A fitted model's guesses for materials that may not exist (not simulated directly)

| formula | space group | method | electron effective mass [electron masses] |
|---|---|---|---|
| P₇H₅NdO₇Te | P1̄ | ML-r²SCAN+rVV10 | 3.2 |